Surrogate-model predictions

ZnTe, complex formed by Na at an interstitial site and C at an interstitial site
functional: ML-HSE06
remark: shallow levels aren't counted
transition level above valence band (+1/0): 1.06 eV